In place of calculations or measurements, all entries below give a machine-learned model's estimate of what the named method would yield. Some random noise has been added.

Surrogate HSE incremental interstitial binding energy for interstitial Pd held at a vacant site bordered by three In in substitutional positions in Ge (remark: all defects neutral): about 1.58 eV.
Within the surrogate r²SCAN approximation, the segregation energy per atom (most stable interface position minus a position inside the semiconductor) for an extra B atom between lattice sites at the Si(110) face beneath a layer of IrSi (remark: an idealized interface) takes the value -3.5 eV.
Based on surrogate r²SCAN, the minimum segregation energy (interface minus semiconductor interior, at the most favourable site) for Pt at an interstitial site placed at the NiB (relaxed from COD 9008947)-on-Si(001) interface (remark: an idealized interface) is estimated at about -1.9 eV.
Within the surrogate HSE approximation, the complex binding energy (neutral defects, isolated defects minus complex) for the Cd_Ge-O_i complex in Ge takes the value 0.76 eV.
Property: work of separation (relaxed, with the impurity staying on whichever surface gives the lower energy); system: Pd(111) on baddeleyite-type ZrO2(111) with B at an areal density of 13.2 nm^-2 trapped beneath the film (remark: this method failed a lab check: a work of adhesion's change between two substrates); surrogate r2SCAN+rVV10 value: 1.49 J/m^2.
The surrogate HSE result for the binding energy (neutral defects, > 0 is attractive) of an interstitial Cl atom neighboring a S atom occupying an O lattice site in α-quartz GeO₂ (P3₁21, trigonal) is 0.9 eV.
For reference, the surrogate HSE binding energy (positive if they attract) (between neutral defects) for the As-C pair (As_O–C_O) in ferroelectric orthorhombic HfO2 is about 2.3 eV.
In the surrogate r²SCAN description of the Os(0001)/PdCoO2(01-12) interface with 13.1 atoms/nm² of N (remark: not checked against measurements), the relaxed work of separation (impurity left on the energetically preferred surface) is 0.1 J/m^2.
For reference, the surrogate HSE full dissociation energy (cost of separating the cluster into a vacancy and individual dopants, all neutral) for the dopant-decorated vacancy Si4V in α-Ge is 0.31 eV.
What does surrogate r²SCAN give for the minimum segregation energy (interface minus semiconductor interior, at the most favourable site) of an interstitial B atom at the Si(001) face beneath a layer of CaGe (remark: an idealized interface)? -2.6 eV.
Estimated binding energy (positive if they attract) (between neutral defects) for Ta at the Si position neighboring an interstitial N atom in zincblende SiGe (ordered alloy phase) (surrogate HSE): 2.3 eV.
The segregation energy for S at an interstitial site at the plane of contact between Mg and Si(111) (remark: an idealized interface), according to surrogate r²SCAN, is -5.09 eV.
Surrogate r²SCAN puts the interface segregation energy (lowest-energy interface site minus semiconductor bulk site) for interstitial H at the interface of Si(110) with an overlayer of V (remark: an idealized interface) at -1.4 eV.
The surrogate HSE data give the binding energy (positive if they attract) (between neutral defects) for P on O's site next to Si on Ga's site in β-Ga2O3 (C2/m) as 0.6 eV.
Next is a single Ag interstitial at an interface site in the TaPd3/Ge(001) stack (remark: an idealized interface), where surrogate r²SCAN puts the interface segregation energy at -1.6 eV.
